amorphous B0.5Al0.28Si0.22O1.17N0.29; ML-DFT-r2SCAN (remark: a learned potential made the glass); static dielectric constant: 5.21
body-centered cubic Na (100) deposited on tetragonal MnPd (001); ML-r²SCAN+rVV10 (remark: this method failed a lab check); work of separation per unit area: 1.57 J/m2
amorphous Si79Ca21 oxynitride with 77% N; ML-r²SCAN+rVV10 (remark: a learned potential made the glass); formation energy per atom: -1.60 eV per atom
cubic LaAlO3 (110)/tetragonal CuInS2 (110), fit 2; ML-r²SCAN+rVV10 with HSE06 band edges; band offset VBM(LaAlO3) − VBM(CuInS2): -2.48 eV
tetragonal HgCdTe2 (001) [zincblende (100)]/tetragonal BaHfN2 (001); ML-r²SCAN+rVV10 with HSE06 band edges; band offset VBM(HgCdTe2) − VBM(BaHfN2): -0.34 eV
ScMgIr2 [P4/mmm]; ML-DFT-r2SCAN; B0: 168 GPa
Sr2SbReO6 [P-4m2], (112) surface; ML-DFT-r2SCAN; E_surf: 0.59 J/m2
Ti2W5Fe6 [R-3m]; ML-DFT-r2SCAN; plasma frequency: 2.12 eV
monoclinic Sc7Sb (100) [P21/m]; ML-DFT-r2SCAN; electron work function: 3.21 eV
Al in contact with H-terminated diamond (111); ML-DFT-r2SCAN; areal energy density of the interface: 0.11 J/m2
trigonal Nb3SBr7 [P3m1], point defect Se_Br; ML-DFT-HSE06 (remark: further charges may be stable); acceptor level (0/−) above Ev: 0.98 eV
rhombohedral Ta2Ru4ZnGa (01-18) [R-3m]; ML-DFT-r2SCAN; electron work function: 4.66 eV
CeTa5NbOsRu2 [P4/mmm]; ML-DFT-r2SCAN; intrinsic resistivity at 300 K: 28.9 μΩ cm
amorphous Sb22Se30S48 (at.%); ML-r²SCAN+rVV10 (remark: a learned potential made the glass); density: 3.86 g/cm3
orthorhombic KLa2CuSe3S [Cmcm]; ML-DFT-HSE06; predicted band-gap energy: 1.94 eV
tetragonal LiLa3Se4 (112) [I4/mmm]; ML-DFT-r2SCAN; electron work function: 2.48 eV
tetragonal PtZn4S5 [P-4m2], temperature: 300; ML-DFT-r2SCAN; directionally averaged lattice thermal conductivity κl at 300 K for a monoisotopic composition (Peierls–Boltzmann equation, r2SCAN): 13.6 W m-1 K-1
monolayer WSSe (S side down) on ZrSiTe; ML-r²SCAN+rVV10 with HSE06 band edges (remark: this method failed a lab check); Ec − EF at the interface: 0.94 eV
tetragonal Cu2ZnGeS4 [I-42m], point defect Li_Zn, under the most favorable growth conditions for the defect; ML-r²SCAN with HSE06 band edges (remark: further charges may be stable); defect formation energy at mid-gap: -0.02 eV
Ba2CoTcO6 [P-1]; ML-DFT-HSE06; predicted band-gap energy: 1.30 eV
amorphous Si96Al4 oxide; ML-DFT-HSE06 (remark: a learned potential made the glass); predicted Eg including tail states: 6.26 eV
orthorhombic SrCaSi (001)/tetragonal InGaSb2 (100) [zincblende (110)]; ML-r²SCAN+rVV10 with HSE06 band edges; band offset VBM(SrCaSi) − VBM(InGaSb2): -0.14 eV
Mg2(AsO4)F [Cc], (11-1) surface, from the bulk band edges; ML-DFT-HSE06; valence band maximum below the vacuum level: 8.77 eV
InxGa1−xAs (x = 0.3125)/InxAl1−xP (x = 0.5625) heterojunction, pseudomorphic on GaAs(001); ML-HSE06 + SOC (remark: this method failed a lab check); band offset VBM(In0.3125Ga0.6875As) − VBM(In0.5625Al0.4375P): 0.83 eV
LaAlxSc1−xO3 (x = 0.75)/NaxAg1−xTaO3 (x = 0.5) heterojunction, pseudomorphic on PbZr0.25Ti0.75O3(001); an ML model of a dielectric-dependent hybrid + SOC (remark: this method failed a lab check); band offset CBM(Na0.5Ag0.5TaO3) − CBM(LaAl0.75Sc0.25O3): -2.03 eV
CuMnO3 [R-3], (10-14) surface, from the bulk band edges; ML-DFT-HSE06; valence band maximum below the vacuum level: 7.60 eV
orthorhombic Ag2SiS3 [Cmc21], silver vacancy diffusion, ion charge: 1, path: the easiest; ML-r²SCAN on a learned potential's paths; migration energy ΔEm: 0.20 eV
tetragonal YRuSi3 [I4mm], point defect V_Y^×, μ_Y at the Y-rich limit; ML-DFT-r2SCAN; ΔEf: 4.50 eV
Sb3Cu on amorphous ZrO2; ML-DFT-r2SCAN (remark: a learned potential made the glass; this method failed a lab check); effective work function (EWF): 4.61 eV
orthorhombic Ti5MoRu4 [Cmcm]; ML-DFT-r2SCAN; predicted band-gap energy: 0.00 eV
amorphous La74Fe26 oxynitride with 28% N; ML-r²SCAN with HSE06's shift (remark: a learned potential made the glass; this method failed a lab check); predicted Eg (Tauc): 3.15 eV
Tc in Ta at 800 K; ML-DFT-r2SCAN; GB segregation free energy: -0.18 eV